Estimates from a network trained on simulations for possibly hypothetical materials (not first-principles results):

formula & space group & theory & G-modulus [GPa] \\
\hline
Ta3N2 & Fddd & ML-DFT (r2SCAN) & 136 \\
SrSc2Ni15 & P4mm & ML-DFT (r2SCAN) & 69 \\
Ge4Ir4O5 & I4cm & ML-DFT (r2SCAN) & 68 \\
NaYbPd2P2 & P-3m1 & ML-DFT (r2SCAN) & 30.9 \\
La2Sc9Se9S5 & P-3 & ML-r²SCAN+rVV10 & 42.1 \\
Ba2BiGa2Sn2 & R-3m & ML-DFT (r2SCAN) & 19.2 \\
LaV6Sn4 & P-6m2 & ML-DFT (r2SCAN) & 50 \\
Sr3Nb6Zn4Ga3Ru3Au6 & P4/mmm & ML-DFT (r2SCAN) & 37.4 \\
MgZr4Ti4N9 & I4/mmm & ML-DFT-PBEsol & 177 \\
CaCu2SiP & I4mm & ML-DFT (r2SCAN) & 66 \\
Cu2ZrGa & Fm-3m & ML-DFT (r2SCAN) & 45.3 \\
Zr5CTe3 & Pmm2 & ML-DFT (r2SCAN) & 51 \\
HfNb2Mg & P42/mmc & ML-DFT (r2SCAN) & 38.4 \\
LaPd3YTc3O12 & P2/c & ML-r²SCAN+U & 72 \\
IrRu5Ni4 & P4/mmm & ML-DFT (r2SCAN) & 140 \\
Mg8Tl2RhAu3 & R-3m & ML-DFT (r2SCAN) & 23.9 \\
Y6Hf9BN12 & P63/mmc & ML-DFT (r2SCAN) & 149 \\
Ta2Mn3Nb4Co9 & R3m & ML-DFT (r2SCAN) & 95 \\
Ca2HfTi4GeO14 & P4/mmm & ML-DFT (r2SCAN) & 96 \\
Ni4Zn3Al & R-3m & ML-DFT (r2SCAN) & 53 \\
BaMn6GaCuP6 & Pmc21 & ML-DFT (r2SCAN) & 40.3 \\
NiPd6Al2 & Fmmm & ML-DFT (r2SCAN) & 57 \\
Mn2CrNiP4O17 & P-4 & ML-r²SCAN+U & 42.6 \\
TlDyP2O7·2H2O & P21/c & ML-DFT (r2SCAN) & 22.5 \\
GeAl2 & P63/mmc & ML-DFT (r2SCAN) & 21.5 \\
CoAl3(HoO3)4 & R-3 & ML-DFT (r2SCAN) & 116 \\
La5Ta5Nb5As4P6 & Cmcm & ML-DFT (r2SCAN) & 72 \\
AgHg2BSO3 & Cm & ML-r²SCAN+rVV10 & 16.0 \\
NbZr & P4/mmm & ML-DFT (r2SCAN) & 27.6 \\
LaAl5 & Cmcm & ML-DFT (r2SCAN) & 32.0 \\
Zr2PSe2 & R-3m & ML-DFT (r2SCAN) & 24.0 \\
Rh5AuAl4 & P4/mmm & ML-DFT (r2SCAN) & 97 \\